These calculated values have been blurred a little, so none is exact.

The value we adopt for the approximate r2SCAN+rVV10 with HSE06 band edges VBM of GeS relative to ZrS3 of a GeS (001) (Pnma)/ZrS3 (001) (P21/m) heterostructure is about 1.40 eV.
Next is Bi in place of As or P at the interface of In0.5Ga0.5As on InP(001) (1.43×10¹⁴ per cm²), where approximate r²SCAN puts the solute energy within In0.5Ga0.5As referenced to that within InP at about -0.09 eV.
With the approximate r²SCAN functional, the interfacial segregation energy relative to bulk GaAs for substitutional Si on the Al or Ga site at the AlAs/GaAs(001) heterointerface (impurity sheet density 1.56×10¹⁴ cm⁻²) works out to 0.07 eV.
Property: VBM of Ba0.5Pb0.5HfO3 relative to Sr0.5Pb0.5Hf0.75Sn0.25O3; system: Ba0.5Pb0.5HfO3/Sr0.5Pb0.5Hf0.75Sn0.25O3 on Sr0.5Pb0.5Hf0.75Sn0.25O3(001); approximate dielectric-dependent hybrid + SOC value: 0.0 eV.
The predicted VBM of SnSe2 relative to PtSe2 for PtSe2 on SnSe2 (remark: this method failed a lab check: barrier for holes), using approximate r2SCAN+rVV10 with HSE06 band edges, is -0.1 eV.
System: C replacing N at the interface between Al0.25Ga0.75N and the GaN(0001) substrate (impurity sheet density 2.85×10¹⁴ cm⁻²); functional: approximate HSE; solute energy within Al0.25Ga0.75N referenced to that within GaN: 0.35 eV.
Approximate r²SCAN puts the energy barrier for migration within the (0 0 1) plane for the Ga–vacancy pair moving on the Y sublattice in rhombohedral YOF (charge state -3) at 2.91 eV.
The approximate r²SCAN value of the energy at the Ge site in the second atomic layer of Si0.5Ge0.5 relative to the main interface site for a substitutional Tl impurity (Ge or Si site) at the Si0.5Ge0.5-on-Si(001) interface (impurity sheet density 1.69×10¹⁴ cm⁻²) (remark: the alloy is an ordered stand-in) is about 0.06 eV.
The predicted binding energy of the complex for neutral pair from neutral constituents (positive means attraction) for the N(O)-F(i) associate in m-ZrO2 (remark: N_O–F_i(0) can rearrange into a lower defect; N_O–F_i can rearrange into a lower defect; the host may rearrange around F_i(0); F_i can rearrange into a lower defect), using approximate HSE, is about 2.0 eV.
The p-type barrier height for the ZnO (0001)–WRh3 interface (remark: this method failed its lab check), according to approximate r2SCAN with HSE06 band edges, is 1.8 eV.
Property: E_seg (bulk → site); system: Se in a void on the film side of the a-Hf0.50Si0.50/Si interface (sample 4, site 3, coordinated by 2 Hf and 5 Si); approximate r2SCAN (VASP, relaxed, k points: 4, spin orbit: False) value: about -0.40 eV.
When the N(O)-Zr(Al) associate in alpha-Al2O3 (R-3c, No. 167) is treated with approximate HSE, the binding energy of the complex for neutral pair from neutral constituents (positive means attraction) is 3.74 eV.
For the Al(Si)-Hf(Si) associate in α-quartz SiO2 (P3221, No. 154) (remark: the host may rearrange around Al_Si–Hf_Si(+1)), the binding energy of the complex for Fermi energy at the valence band edge (positive means attraction) expected from approximate HSE is about 0.4 eV.
Within the approximate r²SCAN approximation, the Eb (solute–vacancy, positive = attractive) for Ge migration by the vacancy mechanism in Ni (Fm-3m, fcc, on Ni's site, paired with a vacancy of Ni) takes the value 0.2 eV.
Approximate r²SCAN predicts the metastable ε(2-/3-) − Ev for the Mg(Hf)-Y(Hf) associate in monoclinic HfO2 (P21/c, No. 14) to be about 0.25 eV.
[approximate r2SCAN+rVV10 with HSE06 band edges] The n-type barrier height for Re (0001) on a polar orthorhombic hafnia-type HfO2 (110) substrate is 2.4 eV.
The approximate dielectric-dependent hybrid + SOC number for the VBM of LaScO3 relative to K0.5Na0.5SbO3 of the LaScO3/Na0.5K0.5SbO3 interface grown on KTa0.5Nb0.5O3(001) is about 0.37 eV.
Checked the approximate dielectric-dependent hybrid + SOC VBM of PbHfO3 relative to CaZrO3 for the PbHfO3/CaZrO3 interface grown on PbHfO3(001) and got 0.96 eV.
